| formula | theory | remark | interfacial work of separation [J/m²] |
|---|---|---|---|
| cubic ZrRh3(100)/orthorhombic Nb5B6(010) junction, lattice match 2 | ML-r2SCAN+rVV10 | this method failed a lab check | 5.57 |